Estimated by a model fitted to DFT

Within surrogate r²SCAN+rVV10, R-3m Ca2AsI(10-14) on Pm-3m Na3OCl(100) is found to have a work of separation of 1.51 J/m².